Estimates, from a fitted model

# ML-estimated energy gap [eV]
Sn0.83Ge0.17Se = 0.88
Sr2In2Se5 = 2.17
YCe2O4 = 2.06
Mg0.59Mn0.41GeO2 = 2.59
Ba5Tm8Zn2.8Ca1.2O21 = 4.84
FePd2S4 = 0.59
SnPbS1.84Se0.16 = 1.10
Ca2CoCu2Se2O2 = 1.85
Pmn21 Rb2Al2P2S9 = 3.46
MgCr0.8Rh1.2O4 = 2.07
GaN0.91As0.09 = 2.51
Ba3Y2Ni2PtO10 = 2.28
BaSe2.94O0.06 = 1.66
Eu4S8Sb3Br = 1.48
SrIn2(P2O7)2 = 4.35
Si0.6Ge0.4C = 2.70